Estimated by a model fitted to DFT

Calculations on a complex of Na at a Hf site and a Na atom at an interstitial site in polar orthorhombic HfO2 (space group Pca21) with ML-HSE06 (remark: shallow levels aren't counted) yield a +2/+1 level, VBM-referenced of 0.52 eV.

Calculations on the 1NN complex of a single Si interstitial with Ag substituting for Si in silicon with ML-estimated HSE06 yield a charge-neutral pair binding energy of 3.09 eV.

With ML-estimated HSE06, we obtain for the Be_Ga-Nb_Ga pair in wurtzite GaN (remark: shallow levels aren't counted) a ε(0/-1) referenced to the valence band edge of 3.17 eV.

With surrogate HSE06, we obtain for the Cl_i defect and P on the Si sublattice side by side in 4H-SiC (remark: shallow levels aren't counted) a transition level below conduction band (+2/0) of 1.24 eV.